According to ML-r²SCAN+SOC, Rb2GeHgCl6 (R-3) has a spin-splitting parameter α of the valence band of 0.0000 eV Å.
At the ML-r²SCAN+SOC level, tetragonal Ba3La2O5Br2 (I4/mmm) shows a spin-splitting parameter α of the valence band of 0.0000 eV Å.
At the ML-r²SCAN+SOC level, monoclinic RbCO2N4 (C2/c) shows a spin-splitting parameter α of the valence band of 0.0000 eV Å.
At the ML-r²SCAN+SOC level, Y5In15Se12S18 (P21/m) shows a spin-splitting parameter α of the valence band of 0.0000 eV Å.
According to ML-r²SCAN+SOC, Rb3Li3B2As4 (Pca21) has a spin-splitting parameter α of the valence band of 0.1039 eV Å.
According to ML-r²SCAN+SOC, orthorhombic Ba2RbO4Cl (Pbcm) has a spin-splitting parameter α of the valence band of 0.0000 eV Å.
At the ML-r²SCAN+SOC level, monoclinic La6Sc3Al3Zn2P8O40 (P21/c) shows a spin-splitting parameter α of the valence band of 0.0000 eV Å.
At the ML-r²SCAN+SOC level, triclinic Ge5Si11 (P1) shows a spin-splitting parameter α of the valence band of 0.0707 eV Å.